Q: What does ML-r2SCAN with HSE06's shift give for amorphous Ge20As15Sb5Te60 (remark: a learned potential made the glass; this method failed a lab check)?
A: The estimated Tauc gap is 0.62 eV.

Task: estimate the ML-r2SCAN with HSE06's shift result for amorphous Si67Ca28Cu5 oxide (remark: a learned potential made the glass; this method failed a lab check).
Answer: estimated Tauc gap 5.46 eV

Task: estimate the ML-r2SCAN with HSE06's shift result for amorphous Si0.8B0.12Al0.08O1.093N0.538 (remark: a learned potential made the glass; this method failed a lab check).
Answer: estimated Tauc gap 5.49 eV

Task: estimate the ML-r2SCAN with HSE06's shift result for amorphous Hf37Zn21Se42 (remark: a learned potential made the glass; this method failed a lab check).
Answer: estimated Tauc gap 2.35 eV

Task: estimate the ML-r2SCAN with HSE06's shift result for amorphous Sb24Te36Se40 (remark: a learned potential made the glass; this method failed a lab check).
Answer: estimated Tauc gap 0.78 eV

Task: estimate the ML-r2SCAN with HSE06's shift result for amorphous Ge36Se49S15 (remark: a learned potential made the glass; this method failed a lab check).
Answer: estimated Tauc gap 1.53 eV

Q: What does ML-r2SCAN with HSE06's shift give for amorphous Ta80Mg20 oxynitride with 5% N (remark: a learned potential made the glass; this method failed a lab check)?
A: The estimated Tauc gap is 4.37 eV.

Q: What does ML-r2SCAN with HSE06's shift give for amorphous (SnO2)0.711(La2O3)0.205(WO3)0.084 (remark: a learned potential made the glass; this method failed a lab check)?
A: The estimated Tauc gap is 3.58 eV.

Q: What does ML-r2SCAN with HSE06's shift give for amorphous (Nb2O5)0.471(TiO2)0.529 (remark: a learned potential made the glass; this method failed a lab check)?
A: The estimated Tauc gap is 4.10 eV.

Task: estimate the ML-r2SCAN with HSE06's shift result for amorphous Ti18Zn17Te65 (remark: a learned potential made the glass; this method failed a lab check).
Answer: estimated Tauc gap 1.02 eV

Q: What does ML-r2SCAN with HSE06's shift give for amorphous Si4Sb50Se46 (remark: a learned potential made the glass; this method failed a lab check)?
A: The estimated Tauc gap is 0.84 eV.

Q: What does ML-r2SCAN with HSE06's shift give for amorphous (HfO2)0.517(TiO2)0.333(Nb2O5)0.149 (remark: a learned potential made the glass; this method failed a lab check)?
A: The estimated Tauc gap is 4.21 eV.

Task: estimate the ML-r2SCAN with HSE06's shift result for amorphous Ge28Sb12Te31S29 (remark: a learned potential made the glass; this method failed a lab check).
Answer: estimated Tauc gap 0.87 eV

Q: What does ML-r2SCAN with HSE06's shift give for amorphous (GeO2)0.462(SiO2)0.382(Y2O3)0.121(B2O3)0.035 (remark: a learned potential made the glass; this method failed a lab check)?
A: The estimated Tauc gap is 5.38 eV.

Q: What does ML-r2SCAN with HSE06's shift give for amorphous Si0.72In0.28O0.989N0.581 (remark: a learned potential made the glass; this method failed a lab check)?
A: The estimated Tauc gap is 3.73 eV.

Task: estimate the ML-r2SCAN with HSE06's shift result for amorphous (TiO2)0.68(MgO)0.19(ZrO2)0.13 (remark: a learned potential made the glass; this method failed a lab check).
Answer: estimated Tauc gap 4.16 eV